Properties predicted by machine learning for materials that may not exist.

compound & space group & functional & estimated E$_g$ [eV] \\
\hline
C$_{10}$H$_{21}$Br$_2$N$_3$ & P2$_1$ & ML-HSE06 hybrid DFT & 5.56 \\
Ca$_2$Sn & Fm$\bar{3}$m & ML-HSE06 hybrid DFT & 0.86 \\
VMnF$_8$ & P$\bar{4}$2$_1$m & ML-HSE06 hybrid DFT & 3.02 \\
Y3B2Ir3S2F32 & P-1 & ML-HSE06 hybrid DFT & 3.13 \\
ZnGaCo$_2$Si$_2$Sn$_2$ & Immm & ML-HSE06 hybrid DFT & 0.00 \\
Y$_6$GeSe$_2$S$_3$ & C2/m & ML-HSE06 hybrid DFT & 0.00 \\
PbGe$_{53}$ & F$\bar{4}$3m & ML-HSE06 hybrid DFT & 0.52 \\
FrMnNpSe$_3$ & Cmcm & ML-HSE06 hybrid DFT & 1.93 \\
SrBi3Fe3PuO12 & P1 & ML-HSE06 hybrid DFT & 2.80 \\
NbV$_2$Ga & P4/mmm & ML-HSE06 hybrid DFT & 0.00 \\
Sr3V2O7 & I4/mmm & ML-GW (G0W0@HSE06) & 2.14 \\
Mg3MoP4 & P-6m2 & ML-DD-RSH-CAM with spin-orbit coupling & 0.27 \\
Ca2RuPtO6 & C2/m & ML-HSE06 hybrid DFT & 1.25 \\
KRbNaTlPb2F10 & Fmm2 & ML-HSE06 hybrid DFT & 3.80 \\
N30H46 & P-1 & ML-HSE06 hybrid DFT & 4.74 \\
Ge2SeO7 & P6322 & ML-HSE06 hybrid DFT & 3.16 \\
Ba$_5$Ca$_2$Hf$_7$(AlO$_3$)$_{14}$ & P$\bar{1}$ & ML-PBE0 & 6.98 \\
Ni16Se31 & R3m & ML-DD-RSH-CAM with spin-orbit coupling & 0.31 \\
CaAg2RuF8 & P2/m & ML-HSE06 hybrid DFT & 2.18 \\
C12H16P2O6S2 & P21/c & ML-HSE06 hybrid DFT & 4.12 \\
Sr$_5$Pb$_3$F$_{22}$ & P2$_1$2$_1$2 & ML-HSE06 hybrid DFT & 4.57 \\
C$_5$H$_5$BF$_3$NO & P$\bar{1}$ & ML-HSE06 hybrid DFT & 4.21 \\
GeSbTe & Pnna & ML-HSE06 hybrid DFT & 1.29 \\
HfTi7O16 & P21/c & ML-HSE06 hybrid DFT & 3.90 \\
BaV$_2$O$_6$ & Fm$\bar{3}$ & ML-HSE06 hybrid DFT & 3.91 \\
BaAg$_2$Bi$_2$O$_6$ & C2/m & ML-HSE06 hybrid DFT & 0.75 \\
MnHf$_7$S$_{16}$ & P$\bar{6}$m2 & ML-HSE06+D3 & 0.64 \\
Ag$_2$CdSiTe$_4$ & P1 & ML-GW (G0W0@r2SCAN) & 1.54 \\
Bi$_3$HfTiTa$_{11}$O$_{36}$ & P1 & ML-G0W0 with spin-orbit coupling & 4.22 \\
KBaSrLaZn$_8$Al$_8$N$_{16}$ & I$\bar{4}$ & ML-DD-r2SCANH with spin-orbit coupling & 3.44 \\
NaLi$_3$N & Fd$\bar{3}$m & ML-HSE06 hybrid DFT & 0.00 \\
ScGa$_{35}$N$_{36}$ & P3m1 & ML-HSE06 hybrid DFT & 3.30 \\